Estimated by a model fitted to DFT

* 3C-silicon carbide [F-43m, no. 216], nearest-neighbor Cr_i–V_C pair: surrogate HSE06 complex binding energy for V_C× + Cr_i× -> (V_C-Cr_i)× (energy released on pairing) 3.02 eV
* baddeleyite-type hafnia, nearest-neighbor H_i–Cd_Hf pair: surrogate HSE06 (remark: shallow levels aren't counted) (+1/0) defect level below the bottom of the conduction band 4.88 eV
* corundum (aluminum oxide), nearest-neighbor Ti_Al–B_Al pair: ML-estimated HSE06 (remark: shallow levels aren't counted) (-1/-2) defect level above the top of the valence band 7.53 eV